Note: every value here is a machine-learned estimate of the named method's result; none was calculated or measured. Some random noise has been added.

For the Ag_i defect held at a monovacancy with one Mg substituted in its first shell in germanium, ML-estimated HSE06 gives the interstitial binding energy (relative to the existing neutral cluster and a distant neutral interstitial, positive if bound) as 2.4 eV.
We consider a single Mn atom replacing Te paired with Al substituting for Te at nearest-neighbour distance in monolayer MoTe2 (remark: all defects neutral), for which the ML-estimated HSE06 defect-pair binding energy is 1.1 eV.
Result for a complex of a single Pt interstitial and one W atom in an interstitial position at nearest-neighbour separation in Si (remark: all defects neutral), ML-estimated HSE06 level, binding energy: about 1.41 eV.
Using ML-estimated r2SCAN+rVV10, we find that the relaxed film-substrate work of separation for the Ag(111)/ZrO2(001) (tetragonal zirconia structure) interface with N impurities at 5.4e14 cm⁻² (remark: this method failed a lab check: a work of adhesion's change between two substrates) is 0.4 J/m².
Our ML-estimated HSE06 estimate of the neutral complex binding energy for the S-on-O substitution directly beside an interstitial Li atom in Y2O3 (Ia-3) is 0.41 eV.
When the Y-on-Si substitution paired with substitutional Ba at nearest-neighbour distance in Si is treated with ML-estimated HSE06, the neutral binding energy (referenced to the two isolated neutral defects, positive if pairing is favoured) is 2.24 eV.
Here the relaxed separation work (lower of the values for leaving the impurity on the film or on the substrate) for Ta(110) in contact with TiB(101) (FeB structure) across an interface containing 4.3 atoms/nm² of N (remark: this method has passed no lab check, and failed one on pairs that react) is given by ML-estimated r2SCAN+rVV10 as about 4.2 J/m2.
